Within ML-r2SCAN, Ba6Tl3InMo2O18 in R3 is found to have a total infrared intensity of 30934 km/mol.

Ho2TiO5 in P21 was studied in ML-r2SCAN, where its total infrared intensity equals 8156 km/mol.

Within ML-r²SCAN+U and HSE06, CaCr(VO4)2 in C2/m is found to have a total infrared intensity of 16266 km/mol.

NaCu2ScF8 in P4/mcc was studied in ML-r²SCAN+U+rVV10 and HSE06, where its total infrared intensity equals 3244 km/mol.

Within ML-r2SCAN, KSrP in Pnma is found to have a total infrared intensity of 931 km/mol.

Within ML-PBEsol+U, TmAsO3 in Pnma is found to have a total infrared intensity of 3595 km/mol.

Within ML-r²SCAN+rVV10 and r²SCAN, AgMg2FeTe4 in I-42m is found to have a total infrared intensity of 1368 km/mol.

Within ML-r2SCAN, BaCaTl2Hg2F14 in P2/c is found to have a total infrared intensity of 4264 km/mol.

Within ML-r2SCAN, BiN in P63mc is found to have a total infrared intensity of 2163 km/mol.

Within ML-r²SCAN+rVV10 and HSE06, Sn2H7LaO8Se in P-1 is found to have a total infrared intensity of 15866 km/mol.

Rb3VO4 in Imm2 was studied in ML-r2SCAN, where its total infrared intensity equals 3646 km/mol.

Mg4V6N12Te in I-43m was studied in ML-r²SCAN and PBEsol+U, where its total infrared intensity equals 34079 km/mol.

Within ML-r²SCAN+rVV10 and r²SCAN, BiSbSe3 in C2/c is found to have a total infrared intensity of 2355 km/mol.

LaBO3 in P-1 was studied in ML-PBEsol+U, where its total infrared intensity equals 4647 km/mol.

BiAl(BTe3)2 in R-3 was studied in ML-r2SCAN, where its total infrared intensity equals 3981 km/mol.

Within ML-r²SCAN+rVV10 and r²SCAN, K2S in Pnma is found to have a total infrared intensity of 505 km/mol.